Values estimated by a neural network for real and hypothetical materials (not first-principles results).

With ML-r²SCANh, we obtain for orthorhombic BaYLiSe$_3$ (space group Cmcm) a net moment of 0.000 μB per atom.

Calculations on hexagonal La$_2$Rh$_2$Ni$_4$B (space group P6mm) with ML-r²SCAN yield an interband ε2 (0.5 eV) of 51.

Calculations on HfV6In5 (space group Immm) with ML-r²SCAN yield an interband ε2 (3 eV) of 19.3.

With ML-r²SCAN+rVV10 with HSE06 band edges, we obtain for P4/nmm BiOCl(001) on F-43m CdSe(100) a conduction offset (film less substrate) of -0.67 eV.